Estimated by a model fitted to DFT

With surrogate r²SCAN+rVV10, we obtain for KNdS2(10-14) [R-3m] deposited on BaF2(110) [Fm-3m] a work of separation of 0.64 J/m².
Calculations on ScPt(110) [Pm-3m] deposited on Ca3Ti2O7(100) [Cmc21] with surrogate r²SCAN+rVV10 (remark: this method failed a lab check: work of separation) yield a work of separation of 1.66 J/m².
Calculations on W(110)/litharge-structured PbO(001) with surrogate r²SCAN+rVV10 (remark: this method failed a lab check: a work of adhesion's change between two substrates) yield a work of separation of 0.89 J/m².
With surrogate r²SCAN+rVV10, we obtain for TbHg(110) [Pm-3m] deposited on Cs2HgO2(110) [I4/mmm] (remark: this method failed a lab check: work of separation) a work of separation of 1.55 J/m².
Calculations on V5Si3(101) [I4/mcm] deposited on MgPd(111) [Pm-3m] with surrogate r²SCAN+rVV10 yield a work of separation of 3.08 J/m².
Calculations on Sr2ZnN2(110) [I4/mmm] deposited on LiCoO2(0001) [R-3m] with surrogate r²SCAN+rVV10 yield a work of separation of 1.26 J/m².
With surrogate r²SCAN+rVV10, we obtain for AlO2H(100) [Pnma] deposited on NaBr(110) [Fm-3m] a work of separation of 0.36 J/m².
Calculations on Fm-3m ThGe(100) on I41/amd TbVO4(110) with surrogate r²SCAN+rVV10 (remark: this method failed a lab check: work of separation) yield a work of separation of 1.27 J/m².
Calculations on PtSb(10-10) [P63/mmc] deposited on YPt2(100) [Fd-3m] with surrogate r²SCAN+rVV10 yield a work of separation of 2.51 J/m².
Calculations on Ta2Ni(110) [I4/mcm] deposited on BaSnF6(11-20) [R-3] with surrogate r²SCAN+rVV10 (remark: this method failed a lab check: work of separation) yield a work of separation of 3 J/m².
Calculations on AuBr(001) [P42/ncm] deposited on GaSb(100) [F-43m] with surrogate r²SCAN+rVV10 yield a work of separation of 0.37 J/m².
Calculations on Er(0001) [P63/mmc] deposited on PtAl(111) [P213] with surrogate r²SCAN+rVV10 yield a work of separation of 4.07 J/m².
With surrogate r²SCAN+rVV10, we obtain for Ti4O5(101) [I4/m] deposited on Ti5Te4(100) [I4/m] a work of separation of 1.33 J/m².
With surrogate r²SCAN+rVV10, we obtain for Fm-3m LaMg3(111) on Pm-3m MgAg(110) a work of separation of 1.81 J/m².
With surrogate r²SCAN+rVV10, we obtain for CaPtF6(01-12) [R-3] deposited on ZrO2(110) [Fm-3m] a work of separation of 0.8 J/m².
Calculations on NiSb(10-11) [P63/mmc] deposited on MgBr2(0001) [P-3m1] with surrogate r²SCAN+rVV10 (remark: this method failed a lab check: work of separation) yield a work of separation of 0.39 J/m².